Estimates, from a fitted model

# ML-estimated thermal conductivity k [W/(m K)]; ML-estimated formation enthalpy [eV atom⁻¹]; ML-estimated temperature of fusion [K]
Al0.37B0.63N 40.1, -1.35, 1834
SmCoS 3.51, -1.32, 1709
Gd2O 5.8, -2.11, 2025
AlCo2Mo 22.8, -0.27, 1818
Cd0.76Be0.24Te (F-43m, No. 216) 2.23, -0.47, 1234
Mg4Zr3S10 1.94, -1.74, 1573
Nb3.76Ta0.24SiTe4 1.06, -0.56, 1566
Ca4GaNbS8 1.13, -1.79, 1497